Machine-learning estimates, not calculations

ML-predicted HSE06 run on polar orthorhombic HfO2, Cu_Hf substitutional defect immediately neighbouring an interstitial Cu atom finished: charge-neutral pair binding energy = 6.63 eV